{"formula": "Pt7Zn7Zr4Mg4Sr6", "sg": "#12", "xc": "ML-DFT (r2SCAN)", "daylight transmission at 10 nm thickness [%]": 31.0}
{"formula": "Sm2CO5", "sg": "Pnma", "xc": "ML-DFT (r2SCAN)", "first-moment Debye temperature [K]": 878}
{"formula": "KLiFeF5", "sg": "P4/nbm", "xc": "ML-DFT (r2SCAN)", "average phonon frequency ⟨ω⟩ [cm^-1]": 271}
{"formula": "gallium tin germanide GaSn2Ge", "sg": "#122", "xc": "ML-DFT (r2SCAN)", "ρλ along the most favorable axis [×10⁻¹⁶ Ω m²]": 17.3}
{"formula": "Li6Pd2AgAu3", "sg": "C2/m", "xc": "ML-DFT (r2SCAN)", "average interband dielectric loss factor ε″ over the 800–2500 nm band": 30.8}
{"formula": "dysprosium manganese cobalt germanide Dy6MnCo3Ge8", "sg": "#39", "xc": "ML-DFT (r2SCAN)", "remark": "4f moments left out", "energy of the lowest non-ferromagnetic order relative to the ferromagnetic state [meV per magnetic atom]": -24}
{"formula": "Sr3Cr2O6", "sg": "I4/mmm", "xc": "ML-r2SCAN+U", "vibrational energy at 0 K [meV/atom]": 56.4}
{"formula": "Hf3Mg", "sg": "I4/mmm", "xc": "ML-DFT (r2SCAN)", "dip reflectivity R_dip [%]": 50.9}
{"formula": "indium nitrate", "sg": "#9", "xc": "ML-r2SCAN shifted to the HSE06 gap", "n(589 nm)": 1.62}
{"formula": "bismuth vanadium sulfide BiVS2", "sg": "#166", "xc": "ML-DFT (r2SCAN)", "imaginary part of the dielectric constant due to interband transitions at 1.25 eV": 13.0}
{"formula": "C10H8CdClN3S", "sg": "#2", "xc": "ML-r2SCAN+rVV10 shifted to the HSE06 gap", "optical anisotropy Δn in the long-wavelength limit": 0.40}
{"formula": "Rh3BaAg4 intermetallic", "sg": "#10", "xc": "ML-DFT (r2SCAN)", "Pugh's ratio B/G": 2.73}